Rough figures, taken from calculations and perturbed at random.

The table lists the approximate HSE06 with spin–orbit coupling electron barrier from the first layer into the second for the AlAs0.375P0.625–Al0.4375Ga0.5625P heterointerface on AlP(001) as about 0.1 eV.
For the metastable transition level below conduction band (+3/+2) for a magnesium–carbon defect pair (Mg_Ga–C_N) in GaN, the approximate hybrid DFT (HSE06) value is about 2.87 eV.
For the In0.625Al0.375As–InP heterointerface on InP(001), the approximate HSE06 with spin–orbit coupling electron barrier from the first layer into the second is about -0.02 eV.
Checked the approximate r2SCAN+rVV10 with HSE06 band edges hole barrier from the lower sheet into the upper for SnSe2 on BiTeCl (remark: this method failed a lab check: barrier for holes) and got about -0.7 eV.
Note on PbSe(100) (Fm-3m) covered by SrTiO3(100) (Pm-3m): conduction offset (film less substrate) with approximate r2SCAN+rVV10 with HSE06 band edges is about -0.2 eV.
The valence offset (film less substrate) that approximate r2SCAN+rVV10 with HSE06 band edges assigns to GaN(100) (F-43m) covered by Bi12GeO20(100) (I23) is about -0.1 eV.
In this work, the transition level above valence band (-1/-2) for interstitial N next to interstitial N in monoclinic HfO2 (P21/c) at the approximate hybrid DFT (HSE06) level is 4.0 eV.
According to approximate hybrid DFT (HSE06), the binding energy (positive if they attract) (between neutral defects) for Sn on Si's site next to Sn on Si's site in diamond cubic Si (Fd-3m) equals about -0.35 eV.
For a vacancy–beryllium defect pair (V_Ga–Be_Ga) in GaN (remark: Be_Ga–v_Ga(0) can rearrange into a lower defect; Be_Ga–v_Ga can rearrange into a lower defect), the transition level above valence band (0/-1) expected from approximate hybrid DFT (HSE06) is 0.79 eV.
The short answer is that the approximate DFT (r2SCAN) top of the highest hop in which the guest moves for migration of the B_Al–V_Al pair in AlAs (3- charge state) (remark: The lowest form's or the saddle's largest moves, in the smaller cell and then in HSE06, add up to over 0.8 Å, so HSE06's value is less sure) is about 2.60 eV.
At the approximate DFT (r2SCAN) level, the transition level above valence band (0/-1) for a selenium–boron defect pair (Se_Si–B_Si) in Si (remark: at or just beyond a band edge in HSE06) is about 0.86 eV.
The approximate HSE06 with spin–orbit coupling result for the hole barrier from the first layer into the second of the Cd0.375Mg0.625S0.0625Te0.9375–CdTe heterointerface on CdTe(001) is -0.6 eV.
Note that the approximate r2SCAN+rVV10 with HSE06 band edges valence offset (film less substrate) for AlGaN2(100) (Pmc21) [wurtzite (11-20)] covered by ZnSe(110) (F-43m) is 0.9 eV.
The short answer is that the approximate hybrid DFT (HSE06) migration barrier (in all three dimensions) for S migration by the vacancy mechanism in ZrSiO4 (I41/amd, zircon-type, on O's site, paired with a vacancy of O, charge +2) is about 2.70 eV.
System: Si on La's site next to interstitial O in hexagonal La2O3 (P-3m1); functional: approximate hybrid DFT (HSE06); metastable transition level below conduction band (+1/0): about 2.66 eV.
Q: What is the approximate r2SCAN (Ansatz, on a learned potential's structure, coarse mesh) segregation energy per defect for the W Σ17(530) grain boundary (structure II) co-doped with interstitial B (site 1) and interstitial C (site 2)? A: about -3.59 eV.
Approximate r2SCAN+rVV10 predicts the work of separation for P63/mmc AlTi4N3(0001) on Pnma NdRhO3(100) (remark: this method failed a lab check: work of separation) to be about 5.89 J/m².
Modelling YOF(0001) (R-3m) covered by Y2Si2O7(110) (C2/m) with approximate r2SCAN+rVV10 with HSE06 band edges, one finds that the conduction offset (film less substrate) is -0.22 eV.
